compound, space group, system, theory, remark, result
amorphous In36.8Ti3.6O53.6N6, -, -, ML-r²SCAN, a learned potential made the glass, static k value 18.2
amorphous Zr20.5La10.6Ge6.8O44.6N17.4, -, -, ML-r²SCAN, a learned potential made the glass, static k value 23.5
Mg2PtSi, P21/m, -, ML-r²SCAN, -, free-carrier plasma frequency 5.06 eV
SrZnO2, Fd-3m, -, ML-HSE, -, predicted VBM–CBM gap 3.26 eV
C7H2BrF4NO, P-1, (10-1) surface, ML-r2SCAN+rVV10, -, surface energy per unit area 0.15 J m⁻²
Cs2BeCrS4, Fddd, -, ML-r2SCAN+rVV10, -, predicted VBM–CBM gap 0.93 eV
Ca3Ti6ZnO16, P2_12_12, -, ML-r²SCAN, -, ε_elec from r2SCAN 4.83
W(AsS3)(AsS4), C2, "neutral S vacancy (VS), S-rich", ML-r2SCAN+U, -, energy of formation 0.51 eV
ScMg2O2(PO4), Cmcm, "neutral Sc vacancy, Sc-rich", ML-r²SCAN, -, energy of formation 14.61 eV
InGaP (In content 68.75%)–In0.625Al0.25Ga0.125As heterointerface (substrate: In0.0625Ga0.9375As(001)), -, -, ML-HSE06 with spin–orbit coupling, this method failed a lab check, conduction band lineup (In0.625Al0.25Ga0.125As measured from In0.6875Ga0.3125P) -0.19 eV
Ga4Al5Co, Pmmm, (015) surface, ML-r²SCAN, -, workfunction 4.25 eV
bismuth, I-43m, tungsten dissolved at low concentration, ML-r²SCAN, -, solution energy relative to the elemental solute 3.76 eV